Estimates, from a fitted model

# ML-estimated formation enthalpy [eV/atom]; ML-estimated Youngs modulus [GPa]; ML-estimated bulk modulus [gigapascals]; ML-estimated volume per atom V₀ [Å³]
BaF3K = -3.7, 49.2, 40, 20
B2CuEu3O10W = -2.8, 129, 120, 12.2
BiHf = -0.44, 116, 90, 25
AsCaH3N5 = -0.21, 59, 44, 10.9
CsO3Ta = -2.9, 102, 65, 17.4
H7O4Rb = -1.2, 26.9, 19, 9.8
Ru0.9Fe0.1S1.97 = -0.68, 293, 180, 14.6
Eu2O18W5 = -2.5, 121, 90, 13.9
Cs2IrO8V2 = -2.1, 47.9, 37, 17.9
Cl8Cs2FeZn2 = -1.7, 22.5, 19, 28
NiAg2SnSe4 = -0.28, 38.7, 45, 24
Fe3O30P9Y2 = -2.6, 103, 66, 12.7
Ho2Se3 = -2.1, 73, 60, 27
Rb2PtCl4 = -1.6, 18.2, 13, 32
H2O9Re2Zn = -1.5, 42.9, 29, 13.6
AsAuS2 = -0.11, 33.2, 24, 22